Formula & Symmetry & Theory & Result \\
\hline
BaSrS$_{2}$(10$\bar{1}$1) surface & R$\bar{3}$m & ML-r²SCAN+rVV10 & specific surface energy 0.85 J/m2 \\
amorphous Ta$_{0.52}$Si$_{0.36}$Y$_{0.12}$O$_{2.2}$ & - & an ML model of a learned potential & mass density ρ$_{m}$ 5.16 g cm⁻³ \\
Be$_{3}$In$_{2}$Pd$_{3}$O$_{12}$ & Ia$\bar{3}$d & ML-HSE & estimated VBM–CBM gap 3.02 eV \\
CaSi(PO4)2 & C2/m & ML-r²SCAN & estimated VBM–CBM gap 6.35 eV \\